ML-r2SCAN+rVV10 gives amorphous C51B49 at 2.106 g/cm³ (remark: a learned potential made the glass) a formation energy E$_{f}$ of 0.39 eV atom⁻¹.
ML-DFT-r2SCAN predicts that amorphous Ti–Al alloy (76 at.% Ti and 24 at.% Al) (remark: a learned potential made the glass) has a formation energy E$_{f}$ of -0.11 eV atom⁻¹.
ML-DFT-r2SCAN gives amorphous Co–Ta–Ga–B alloy (76 at.% Co, 9 at.% Ta, 6 at.% Ga and 9 at.% B) (remark: a learned potential made the glass) a formation energy E$_{f}$ of 0.03 eV atom⁻¹.
ML-r2SCAN+rVV10 gives amorphous Ti60Si40 at 1.629 g/cm³ (remark: a learned potential made the glass) a formation energy E$_{f}$ of -0.44 eV atom⁻¹.